lanthanum niobate (LaNbO4) (P2/c)
functional: ML-hybrid DFT (HSE06)
static εr: 18

Ca4Zr3TiO12 (R3m)
functional: ML-hybrid DFT (HSE06)
static εr: 38

RePb2NaO6 (Pa-3)
functional: ML-DFT (r2SCAN)
static εr: 27

Bi2MgSrBa4P2 (C2/m)
functional: ML-HSEsol
static εr: 20

ScGaO3 (Pnma)
functional: ML-hybrid DFT (HSE06)
static εr: 24

InScAuAgO4 (R3m)
functional: ML-DFT (r2SCAN)
static εr: 11

GaBiO3 (R32)
functional: ML-hybrid DFT (HSE06)
static εr: 32

Bi2Fe3Na3Sb4O18 (P-1)
functional: ML-r²SCAN+U and HSE06
static εr: 22